Estimates for ideal, clean interfaces

When YH2 (110) (Fm-3m)/LaZn (100) (Pm-3m) is calculated with estimated r2SCAN+rVV10, the ideal work of separation (W_sep) is 1.6 J/m2. We ran estimated r2SCAN+rVV10 on Nb2Se (001) (C2/m)/Li (110) (Im-3m) and found that its ideal work of separation (W_sep) is 1.2 J/m2. When Ta (100) (Im-3m)/Si (110) (Fd-3m) is calculated with estimated r2SCAN+rVV10 (remark: this method failed a lab check: work of separation), the ideal work of separation (W_sep) is 4.4 J/m2. We ran estimated r2SCAN+rVV10 on TiAl3 (112) (I4/mmm)/ZrB12 (110) (Fm-3m) and found that its ideal work of separation (W_sep) is 3.7 J/m2. We ran estimated r2SCAN+rVV10 on Pnma SrNbO3(010) on I4/mcm SrS2(112) (remark: this method failed a lab check: work of separation) and found that its ideal work of separation (W_sep) is 1.9 J/m2. When V5Si3 (100) (I4/mcm)/Ti4O5 (001) (I4/m) is calculated with estimated r2SCAN+rVV10, the ideal work of separation (W_sep) is 3.2 J/m2. We ran estimated r2SCAN+rVV10 on Pnma BaCu2S2(100) on Pm-3m BaSnO3(100) and found that its ideal work of separation (W_sep) is 1.5 J/m2. When Nb3B4 (001) (Immm)/VB (010) (Cmcm) is calculated with estimated r2SCAN+rVV10, the ideal work of separation (W_sep) is 4.9 J/m2. We ran estimated r2SCAN+rVV10 on MoN (11-20) (P63mc)/BaMg2P2 (0001) (P-3m1) (remark: this method failed a lab check: work of separation) and found that its ideal work of separation (W_sep) is 2.1 J/m2. We ran estimated r2SCAN+rVV10 on MoP (0001) (P-6m2)/PtCoO2 (0001) (R-3m) and found that its ideal work of separation (W_sep) is 6.6 J/m2. We ran estimated r2SCAN+rVV10 on P42/nmc ZrO2(101) on P-3m1 BaMg2P2(0001) and found that its ideal work of separation (W_sep) is 1.2 J/m2. We ran estimated r2SCAN+rVV10 on Na (110) on top of VB (111) (remark: this method has passed no lab check, and failed one on pairs that react) and found that its separation work is 1.3 J/m2. When TmIn3 (110) (Pm-3m)/Pt2Si (112) (I4/mmm) is calculated with estimated r2SCAN+rVV10, the ideal work of separation (W_sep) is 2.8 J/m2. When Al(111) on Al-ended Ti2AlN(0001) (211 MAX structure) is calculated with estimated r2SCAN+rVV10 (remark: this method has passed no lab check, and failed one on pairs that react), the separation work is 2.1 J/m2. We ran estimated r2SCAN+rVV10 on RuAl (100) (Pm-3m)/RuO2 (110) (P42/mnm) and found that its ideal work of separation (W_sep) is 3.3 J/m2. When Ce (111) on top of TaB (111) is calculated with estimated r2SCAN+rVV10 (remark: this method has passed no lab check, and failed one on pairs that react), the separation work is 3.6 J/m2.